1. (2-1-11) CaBi₂O₆ surface [P-31m], from the bulk band edges: ML-DFT-r2SCAN ionization energy 7.68 eV
2. Ti4Zr2Pt5 [P21]: ML-DFT-r2SCAN bulk elastic modulus 176 GPa
3. a-Si₀.₅₄B₀.₁₇Al₀.₁₅Ca₀.₁₄O₁.₇: ML-r2SCAN+rVV10 (remark: a learned potential made the glass) tensile modulus 62 GPa
4. VGa2Cu2P2Pd [I222]: ML-r2SCAN+rVV10 bulk elastic modulus 130 GPa